Crystal, Space group, Case, Method, Remark, Result
HfTaCoO₆, P4₂nm, -, ML-HSE06, -, estimated bandgap energy 3.50 eV
Ca₃MnZn₃, C2, -, ML-r2SCAN, -, E_f -0.17 eV atom⁻¹
Bi2Te3, C2/m, Br on Te's site, ML-r2SCAN+rVV10 with HSE06 band edges, further charges may be stable, transition level ε(+/0) measured from the VBM 0.56 eV
SnO2, P21/c, P on O's site, ML-HSE06, further charges may be stable, transition level ε(0/-) measured from the VBM 2.85 eV
"Hg₀.₃₇₅Cd₀.₆₂₅Te/Cd₀.₈₁₂₅Mg₀.₁₈₇₅Te heterostructure, strained to CdTe (001)", -, -, ML-HSE06 + SOC, this method failed a lab check, valence band offset E_v(Hg₀.₃₇₅Cd₀.₆₂₅Te) − E_v(Cd₀.₈₁₂₅Mg₀.₁₈₇₅Te) 0.31 eV
Ba₂MgMoO₆, I4/m, Mg antisite on the Mo site, ML-r2SCAN with HSE06 band edges, further charges may be stable, transition level ε(0/-) measured from the VBM 1.01 eV
Ge₃TeSe₂ (001), C2/m, -, ML-r2SCAN+rVV10, -, VBM depth below vacuum 4.41 eV
Ag₂AuCrS₄ (010), Pbam, -, an ML model of the study of adsorption in HSE06+D4 (starting from r2SCAN+rVV10's structures), -, HSE06+D4 adsorption energy of oxygen 1.97 eV